Estimates, from a fitted model

# ML-estimated band gap E_g [eV]; ML-estimated static dielectric constant
Li$_{0.94}$Ti$_{0.3}$Ni$_{0.7}$O$_2$: 2.21, 17
Na$_{0.16}$Ti$_{0.84}$O$_2$: 3.17, 27
BaYClO$_2$: 5.43, 17
Be2Sm1.9Pr0.1S5 (space group C2/c): 2.68, 18
SrCuSO: 1.43, 14
Sc$_3$V$_2$Gd$_3$O$_{14}$: 2.97, 20
Sr₄SmB₃S₁₀: 3.09, 11
Ga$_4$Ag$_2$Te$_7$: 1.17, 12
Sr0.09Pb0.91S: 0.84, 160
ZnAl1.6Ga0.4Se4: 3.14, 9
Ba$_3$Ru$_5$KS$_{14}$: 0.60, 14
KTbNiTe₃: 0.56, 14
Na$_{7.75}$K$_{0.25}$SnSb$_4$: 0.70, 14
ZnCd$_3$(TeCl$_2$)$_2$: 2.79, 10
Ga$_2$SeSi: 1.70, 14
MgZn$_{2.94}$Cd$_{0.06}$S$_4$: 3.84, 7.9
Tm$_2$O$_{2.75}$S$_{0.25}$ (space group R$\bar{3}$c): 4.74, 13
NdB$_2$ClO$_4$: 6.16, 9
Er$_2$Pd$_2$O$_7$: 1.53, 14
B$_{0.2}$Ga$_{0.8}$N: 3.86, 10
PrGdO$_3$: 5.19, 26
LaNb$_4$Se$_8$: 0.27, 22
Zn2O: 1.75, 11
Rb$_2$AgAlBr$_6$: 3.82, 6.8